Surrogate-model predictions

We ran estimated HSE06 on C at the Ga position neighboring Ca at the Ga position in GaN (gallium nitride) (remark: shallow levels aren't counted) and found that its transition level above valence band (+1/0) is 0.83 eV.
When La at the Al position neighboring a Co interstitial in alpha-alumina is calculated with surrogate HSE06, the binding energy (positive if they attract) (La_Al(0) + Co_i(+1) → La_Al–Co_i(+1)) is 0.25 eV.
When Al on Si's site next to interstitial vanadium (V, which isn't a vacancy) in 4H-SiC (P63mc) is calculated with surrogate HSE06, the binding energy (positive if they attract) (Al_Si(-1) + vanadium_i(+1) → Al_Si–vanadium_i(0)) is 0.86 eV.
We ran ML-predicted HSE06 on Ge at the Zn position neighboring Lu at the Zn position in ZnO (zinc oxide) and found that its binding energy (positive if they attract) (between neutral defects) is 0.21 eV.